Calculated results with some random noise added

* monoclinic ZrO2 in P2_1/c, Cl_O–La_Zr complex: approximate HSE binding energy (positive if they attract) (Cl_O(+2) + La_Zr(0) → Cl_O–La_Zr(+2)) 1.23 eV
* monoclinic HfO2, La_Hf–Va_O complex: approximate HSE binding energy (positive if they attract) (La_Hf(-1) + v_O(+2) → La_Hf–v_O(+1)) 1.27 eV